Surrogate-model predictions

{"compound": "film of fcc Au(100) on orthorhombic ZrPtGe(100)", "method": "estimated r2SCAN+rVV10", "work of separation [J/m²]": 3.57}
{"compound": "Pnnm RuSb2(101) on F-43m CdTe(100)", "method": "estimated r2SCAN+rVV10", "work of separation [J/m²]": 0.89}
{"compound": "Pnma AlO2H(100) on I4/mmm Na2HgO2(110)", "method": "estimated r2SCAN+rVV10", "work of separation [J/m²]": 0.55}
{"compound": "I4/m Ti5Se4(110) on P4132 Mo3Al2C(100)", "method": "estimated r2SCAN+rVV10", "work of separation [J/m²]": 2.27}
{"compound": "Pm-3m FeNi3(100) on Fd-3m YIr2(110)", "method": "estimated r2SCAN+rVV10", "work of separation [J/m²]": 4}
{"compound": "film of Bi(0001) on WSi2(101)", "method": "estimated r2SCAN+rVV10", "remark": "this method has passed no lab check, and failed one on pairs that react", "work of separation [J/m²]": 1}
{"compound": "film of Sn(100) on Ni2Si(100)", "method": "estimated r2SCAN+rVV10", "remark": "this method has passed no lab check, and failed one on pairs that react", "work of separation [J/m²]": 2.12}
{"compound": "film of cubic BaF2(110) on cubic FeSi(110)", "method": "estimated r2SCAN+rVV10", "work of separation [J/m²]": 0.64}
{"compound": "film of CsCl-type NdCd(110) on rhombohedral Bi2GeTe4(0001)", "method": "estimated r2SCAN+rVV10", "remark": "this method failed a lab check: work of separation", "work of separation [J/m²]": 1.29}
{"compound": "Fm-3m Cu(100) on Pbca HfO2(010)", "method": "estimated r2SCAN+rVV10", "remark": "this method failed a lab check: work of separation", "work of separation [J/m²]": 1.47}
{"compound": "film of face-centered cubic Ag(111) on L12 VRh3(110)", "method": "estimated r2SCAN+rVV10", "work of separation [J/m²]": 2.73}
{"compound": "film of cubic NaF(100) on rhombohedral Y6WO12(01-12)", "method": "estimated r2SCAN+rVV10", "work of separation [J/m²]": 0.78}
{"compound": "film of tetragonal Zr2Si(001) on tetragonal CoPt(001)", "method": "estimated r2SCAN+rVV10", "work of separation [J/m²]": 4.43}
{"compound": "P6/mmm AlB2(0001) on P4/mbm RbAlF4(100)", "method": "estimated r2SCAN+rVV10", "remark": "this method failed a lab check: work of separation", "work of separation [J/m²]": 0.46}
{"compound": "Fm-3m LaSe(100) on Pm-3m FeCo(110)", "method": "estimated r2SCAN+rVV10", "work of separation [J/m²]": 1.96}
{"compound": "P63/mmc Hf2S(0001) on P-6m2 MoC(11-20)", "method": "estimated r2SCAN+rVV10", "work of separation [J/m²]": 4.83}
{"compound": "film of cubic MgAu(110) on cubic AgSbF6(100)", "method": "estimated r2SCAN+rVV10", "remark": "this method failed a lab check: work of separation", "work of separation [J/m²]": 1.44}
{"compound": "R-3m As(0001) on Imm2 Cu2SnTe3(101)", "method": "estimated r2SCAN+rVV10", "work of separation [J/m²]": 0.51}
{"compound": "film of Ga(010) on Nb2C(01−11)", "method": "estimated r2SCAN+rVV10", "remark": "this method has passed no lab check, and failed one on pairs that react", "work of separation [J/m²]": 2.77}
{"compound": "film of pyrochlore Bi2Ru2O7(111) on trigonal CaZn2As2(0001)", "method": "estimated r2SCAN+rVV10", "remark": "this method failed a lab check: work of separation", "work of separation [J/m²]": 0.92}
{"compound": "film of cubic SrSe(100) on tetragonal CaHI(001)", "method": "estimated r2SCAN+rVV10", "work of separation [J/m²]": 0.22}
{"compound": "Im-3m Ta(110) on P21/c SrNb2O6(010)", "method": "estimated r2SCAN+rVV10", "remark": "this method failed a lab check: work of separation", "work of separation [J/m²]": 2.17}
{"compound": "film of monoclinic Ni3Sn4(100) on orthorhombic NiGe(101)", "method": "estimated r2SCAN+rVV10", "work of separation [J/m²]": 2.97}
{"compound": "film of cubic TaC(100) on cubic LaSb(100)", "method": "estimated r2SCAN+rVV10", "work of separation [J/m²]": 1.12}